{"formula": "CdAl4P4Se", "sg": "R3m, #160", "case": "at 300 K", "xc": "ML-DFT-r2SCAN", "isotopically pure lattice thermal conductivity [W/(m K)]": 16}
{"formula": "RbMg26Se26I", "sg": "F-43m", "xc": "ML-HSEsol", "estimated band gap [eV]": 3.2}